Values estimated by a neural network for possibly hypothetical materials (not first-principles results)

ML-hybrid DFT (HSE06) run on Ca4Pb3ZrO12 in R-3, no. 148 finished: estimated energy band gap = 3.16 eV